Surrogate-model predictions

Within ML-estimated r2SCAN+rVV10, P-6m2 WN(10-10) on F-43m InAs(100) (remark: this method failed a lab check: work of separation) is found to have a work of separation of 0.55 J/m². Within ML-estimated r2SCAN+rVV10, hexagonal YGa2(10-11)/tetragonal MnO2(110) (remark: this method failed a lab check: work of separation) is found to have a work of separation of 2.54 J/m². I4/mcm CuAl2(101) on P-3m1 BaMg2Bi2(10-11) was studied in ML-estimated r2SCAN+rVV10 (remark: this method failed a lab check: work of separation), where its work of separation equals 0.99 J/m². hexagonal HfB2(10-11)/γ-AgI(111)B was studied in ML-estimated r2SCAN+rVV10 (remark: this method failed a lab check: work of separation), where its work of separation equals 1.29 J/m². Bi(0001) deposited on CrB-type TaB(111) was studied in ML-estimated r2SCAN+rVV10 (remark: this method has passed no lab check, and failed one on pairs that react), where its work of separation equals 1.19 J/m². monoclinic NbAs2(20-1)/monoclinic BiO2(11-1) was studied in ML-estimated r2SCAN+rVV10 (remark: this method failed a lab check: work of separation), where its work of separation equals 1.49 J/m². Within ML-estimated r2SCAN+rVV10, antifluorite Rh2P(111)/monoclinic Ga2Se3(010) (remark: this method failed a lab check: work of separation) is found to have a work of separation of 1.23 J/m². P-3m1 Ba5Ta4O15(0001) on R-3m Ba3P2O8(0001) was studied in ML-estimated r2SCAN+rVV10, where its work of separation equals 1.44 J/m². Pm-3m SrTl(110) on Pm-3m Mg3NF3(100) was studied in ML-estimated r2SCAN+rVV10 (remark: this method failed a lab check: work of separation), where its work of separation equals 0.58 J/m². Within ML-estimated r2SCAN+rVV10, rhombohedral Ti5Al2C3(0001)/tetragonal CaMoO4(001) (remark: this method failed a lab check: work of separation) is found to have a work of separation of 3.07 J/m². hexagonal Pd2Ge(10-10)/β-In2S3(001) was studied in ML-estimated r2SCAN+rVV10 (remark: this method failed a lab check: work of separation), where its work of separation equals 1.03 J/m². orthorhombic YSi(001)/cubic YPd3(110) was studied in ML-estimated r2SCAN+rVV10, where its work of separation equals 3.42 J/m².